Estimates for ideal, clean interfaces

Task: estimate the surrogate r2SCAN+rVV10 result for R-3 Pd20Te7(11-20) on Pm-3m SrHg(100).
Answer: separation work 2.26 J/m2

Task: estimate the surrogate r2SCAN+rVV10 result for the YP (100) [Fm-3m]/SrSe (100) [Fm-3m] interface (remark: this method failed a lab check: work of separation).
Answer: separation work 0.47 J/m2

Q: What does surrogate r2SCAN+rVV10 give for the CoSn (10-10) [P6/mmm]/CaCd2P2 (10-11) [P-3m1] interface (remark: this method failed a lab check: work of separation)?
A: The separation work is 1.3 J/m2.

Q: What does surrogate r2SCAN+rVV10 give for the AgTaF6 (001) [P4_2/mcm]/GaN (10-10) [P6_3mc] interface?
A: The separation work is 0.98 J/m2.

Task: estimate the surrogate r2SCAN+rVV10 result for the Ni3N (11-21) [P6_322]/YCu5 (10-10) [P6/mmm] interface.
Answer: separation work 3.66 J/m2

Task: estimate the surrogate r2SCAN+rVV10 result for I4/mmm ZrH2(101) on Cmcm ZrSi2(021).
Answer: separation work 2.64 J/m2

Task: estimate the surrogate r2SCAN+rVV10 result for the Po (100) [Pm-3m]/Zr9S2 (001) [I4_1/amd] interface.
Answer: separation work 3.18 J/m2

Task: estimate the surrogate r2SCAN+rVV10 result for the NbSi2 (0001) [P6_222]/Ni3Si (110) [Pm-3m] interface.
Answer: separation work 4.93 J/m2